# Predictions of a model fitted to DFT for known or invented materials (not calculations)

ML-hybrid DFT (HSE06) run on PdAl10O16 (R3m), (11-20) surface, from the bulk band edges finished: VBM depth below vacuum = 6.95 eV
ML-hybrid DFT (HSE06) run on Ti2SnO5 (P2_1/m), substitutional Nb on the Ti site (Nb(Ti)) (remark: further charges may be stable) finished: (+/0) thermodynamic transition level above the valence band edge = 2.03 eV
ML-DFT-PBEsol run on Co3SnF13 (P-3m1) finished: estimated electronic band gap = 0.59 eV
ML-DFT (r2SCAN) run on Zr3Ni7N4 (C2/m) finished: plasma frequency = 2.25 eV
ML-r²SCAN+U run on Lu2W2O7 (I4_1/a) (remark: without LO-TO splitting) finished: maximum zone-center phonon frequency (no LO-TO splitting) = 772 cm-1
ML-r²SCAN+rVV10 run on h-BN monolayer in contact with 1T-TaS2 finished: ideal work of separation (unrelaxed) = 0.28 J m⁻²
ML-DFT (r2SCAN) run on HfTiC4O12 (P-1) finished: ion-clamped dielectric constant (r²SCAN) = 3.33
ML-DFT (r2SCAN) run on gallium niobate (Pmn2_1), (110) surface finished: VBM depth below vacuum = 7.80 eV
ML-DFT (r2SCAN) run on Zr2W3Re (P6_3/mmc) finished: K0 = 240 GPa
ML-hybrid DFT (HSE06) run on Al2Pd2O5(OH)4 (Cc) finished: estimated electronic band gap = 2.91 eV
ML-r²SCAN+rVV10 with HSE06 band edges run on ZnBe13S15 (P3m1), Zn vacancy (V(Zn)), in the growth that favours it most (remark: further charges may be stable) finished: defect formation energy at mid-gap = 0.70 eV
ML-HSE06 + SOC run on Ga0.6875In0.3125As–Ga0.1875Al0.8125As heterointerface grown on AlAs0.8125P0.1875(001) (remark: this method failed a lab check) finished: band offset VBM(first layer) − VBM(second layer) = 0.61 eV
ML-r²SCAN+rVV10 run on CuZn(110)–B-terminated Mo2B(001) interface (remark: this method failed a lab check) finished: work of separation W_sep = 3.23 J m⁻²
ML-hybrid DFT (HSE06) run on Ba2Ca(BO3)2 (C2/m), substitutional N on the O site (N(O)) (remark: further charges may be stable) finished: acceptor ionization energy (0/-) = 2.78 eV
ML-r²SCAN+rVV10 run on RuO2(110) [P4_2/mnm]/Ag3Sn(001) [Pmmn] junction (remark: this method failed a lab check) finished: work of separation W_sep = 1.42 J m⁻²
ML-r²SCAN+rVV10 run on Hf2Be3Bi (R-3m) finished: estimated electronic band gap = 0.00 eV